Learned estimates of DFT results for possibly hypothetical materials (not simulated directly).

rhombohedral InRhSrP (space group R3m, no. 160)
functional: ML-r²SCAN
colour CIELAB (L*): 74.2

monoclinic IrZr2Ge (space group P21/m, no. 11)
functional: ML-r²SCAN
lowest plasmon: 17.1 eV